Machine-learning estimates, not calculations

Compound & Symmetry & Case & Functional & Remark & Result \\
\hline
wurtzite aluminum nitride & P6$_3$mc & nitrogen–indium defect pair (N$_\text{i}$–In$_\text{Al}$) & estimated HSE & shallow levels aren't counted & transition level ε(+1/0) measured from the VBM 2.15 eV \\
Si2N2O & Cmc21 & O on N's site next to interstitial Cl & ML-estimated HSE & shallow levels aren't counted & transition level ε(0/−2) measured from the VBM 5.24 eV \\
baddeleyite-type hafnia & - & tungsten–silicon defect pair (W$_\text{Hf}$–Si$_\text{O}$) & estimated HSE & shallow levels aren't counted & transition level ε(+6/+4) measured from the VBM 2.07 eV \\
silicon-I & - & platinum–germanium defect pair (Pt$_\text{Si}$–Ge$_\text{Si}$) & estimated HSE & shallow levels aren't counted & transition level ε(+1/0) measured from the VBM 0.34 eV \\
zinc blende silicon carbide & - & scandium–cobalt defect pair (Sc$_\text{Si}$–Co$_\text{Si}$) & estimated HSE & shallow levels aren't counted & transition level ε(−1/−2) measured from the VBM 1.92 eV \\
HfZrO4 & Pc & Be on Zr's site next to W on Hf's site, an ordered alloy & ML-HSE & shallow levels aren't counted & transition level ε(−2/−3) measured from the VBM 4.99 eV \\
quartz (silica) & P3$_2$21 & hydrogen–aluminum defect pair (H$_\text{i}$–Al$_\text{Si}$) & surrogate HSE & shallow levels aren't counted & transition level ε(0/−2) measured from the VBM 6.41 eV \\
cubic calcium fluoride & - & potassium–lithium defect pair (K$_\text{i}$–Li$_\text{Ca}$) & ML-estimated HSE & shallow levels aren't counted & transition level ε(+1/0) measured from the VBM 0.94 eV \\
alpha-aluminum oxide & - & rhenium–magnesium defect pair (Re$_\text{Al}$–Mg$_\text{Al}$) & estimated HSE & shallow levels aren't counted & transition level ε(+3/+2) measured from the VBM 1.21 eV \\